The numbers that follow are not calculations or measurements: all are machine-learned estimates of what the specified method would give. Some random noise has been added.

The binding energy for neutral defects (isolated defects minus complex) for vanadium at the silicon position paired with interstitial hydrogen in β-silicon nitride (No. 176), according to ML-estimated HSE06, is about 1.44 eV.
Next is a missing Ga atom adjacent to In-site Sr (VGa–SrIn) in InGaZnO4 (#10, atomically ordered alloy), where ML-estimated HSE06 puts the E_bind for neutral pair from neutral constituents (energy released on pairing) at about -0.3 eV.
If ML-estimated HSE06 is used for a vacancy–Cl defect pair (V<sub>Al</sub>–Cl<sub>N</sub>) in wurtzite aluminium nitride, the resulting pair binding energy (neutral pair from neutral constituents, energy released on pairing) is 7.6 eV.
Turning to Zn in an interstitial position next to Nb substituting for Ga in cubic gallium arsenide, the ML-estimated HSE06 pairing energy for neutral defects (isolated defects minus complex) amounts to 1.23 eV.
We consider As on Ga's site next to interstitial Cu in wurtzite GaN (P63mc), for which the ML-estimated HSE06 binding energy for neutral defects (energy released on pairing) is about 0.7 eV.
Result for interstitial C next to interstitial Li in rutile TiO2 (P42/mnm), ML-estimated HSE06 level, pair binding energy (isolated defects minus complex) for neutral defects: 0.7 eV.
For reference, the ML-estimated HSE06 binding energy of the complex for neutral pair from neutral constituents (positive means attraction) for the niobium-zirconium pair (Nb_Ga–Zr_i) in cubic GaAs is about 1.4 eV.
Entry for a gallium vacancy adjacent to a nickel atom occupying a gallium lattice site in CuAu-I ordered In₀.₅Ga₀.₅As (P4̄m2, #115, ordered alloy structure): ML-estimated HSE06 binding energy (positive if they attract) (between neutral defects) = 0.13 eV.
The ML-estimated HSE06 defect-defect binding energy for one Al atom adsorbed on the sheet immediately neighbouring a single Mo adatom in 1L-WS₂ (remark: all defects neutral) is about 1.3 eV.
For a Ga–P defect pair ($\mathrm{Ga_{Ti}}$–$\mathrm{P_{O}}$) in rutile (TiO$_{2}$), the binding energy (positive if they attract) (between neutral defects) expected from ML-estimated HSE06 is about 2.3 eV.
For the pairing energy (positive = bound) for neutral pair from neutral constituents of Mg on B's site next to S on N's site in BN (F-43m), ML-estimated HSE06 yields about 4.2 eV.
The complex binding energy (energy cost of separating the pair) for neutral defects for vanadium on Mg's site next to interstitial Mn in MgO (Fm-3m), according to ML-estimated HSE06, is about 4.9 eV.
Entry for vanadium on Zn's site next to interstitial Ta in InGaZnO4 (P2/m, an ordered alloy): ML-estimated HSE06 binding energy of the complex (positive if bound) for neutral defects = 1.0 eV.
